# ML estimates for known or invented materials

Crystal & Method & Remark & Unrelaxed interfacial separation energy per unit area [J/m2] \\
\hline
V$_3$Cu/Al$_2$O$_3$ & ML-r2SCAN & a learned potential made the glass & 2.12 \\
BaZn/SiO$_2$ & ML-r2SCAN & a learned potential made the glass & 2.33 \\
Rh$_3$Al/HfO$_2$, with 2 O/nm² at the interface & ML-r2SCAN & a learned potential made the glass & 2.59 \\
LaRh/SiO$_2$ & ML-r2SCAN & a learned potential made the glass & 1.85 \\
Pb$_3$Ta/HfO$_2$ & ML-r2SCAN & a learned potential made the glass & 0.33 \\
Bi$_3$Tc/HfO$_2$ & ML-r2SCAN & a learned potential made the glass & 0.17 \\
Tl$_3$Si/ZrO$_2$ & ML-r2SCAN & a learned potential made the glass & 0.47 \\
Hf3Si on amorphous ZrO2 & ML-r2SCAN & a learned potential made the glass & 3.91 \\
crystalline TiC/HfSiO$_4$ & ML-r2SCAN & a learned potential made the glass & 1.02 \\
Y$_3$Os/HfO$_2$ & ML-r2SCAN & a learned potential made the glass & 3.33 \\
AuTc on amorphous HfO2 & ML-r2SCAN & a learned potential made the glass & 0.78 \\
Ca$_3$W/HfO$_2$, with 4.5 O/nm² at the interface & ML-r2SCAN & a learned potential made the glass & 3.07 \\
crystalline Nb3Ta on amorphous ZrO2 with 2 O/nm² between them & ML-r2SCAN & a learned potential made the glass & 3.36 \\
BaTi/HfO$_2$, with 4.5 O/nm² at the interface & ML-r2SCAN & a learned potential made the glass & 2.89 \\
largely disordered LuBi on amorphous ZrO2 with 7 O/nm² between them & ML-r2SCAN & a learned potential made the glass & 4.05 \\
crystalline AuRu/Al$_2$O$_3$ & ML-r2SCAN & a learned potential made the glass & 0.87 \\